GdO₃Ta (P2₁)
functional: ML-r2SCAN
ε∞: 7.17